These calculated values have been blurred a little, so none is exact

Crystal; Symmetry; Case; Functional; Result
GeO2; P3121; Mg migration by the interstitial mechanism, α-quartz, charge +2; approximate r2SCAN; hopping barrier for long-range diffusion (along [0 0 1]) 0.07 eV
ZrSiO4; -; mobile interstitial Ge in charge state 0, zircon-type; approximate r2SCAN; rate-limiting migration barrier (along [0 0 1]) 0.5 eV
anatase TiO2; -; interstitially diffusing Ru in charge state +4, unpaired electrons: 2; approximate r2SCAN; kinetic barrier to long-range diffusion (in all three dimensions) 1.54 eV